Estimated by a model fitted to DFT

Task: estimate the ML-HSE06 hybrid DFT result for a complex of an Y substitutional on C and a S substitutional on C (Y_C–S_C) in 4H-SiC.
Answer: binding energy (positive if they attract) (S_C(+1) + Y_C(-1) → S_C–Y_C(0)) 0.7 eV

Q: What does ML-predicted HSE06 hybrid DFT give for a complex of Ni in an interstitial position and an O-on-Hf antisite (Ni_i–O_Hf) in ferroelectric orthorhombic HfO2?
A: The binding energy (positive if they attract) (between neutral defects) is 2.36 eV.

Q: What does surrogate HSE06 hybrid DFT give for a complex of Be in an interstitial position and a Hf substitutional on Ga (Be_i–Hf_Ga) in Ga1 N1?
A: The binding energy (positive if they attract) (between neutral defects) is -0.18 eV.

Q: What does estimated HSE06 hybrid DFT give for interstitial Cl next to interstitial Mn in diamond cubic Si in Fd-3m?
A: The binding energy (positive if they attract) (Cl_i(+1) + Mn_i(0) → Cl_i–Mn_i(+1)) is 0.99 eV.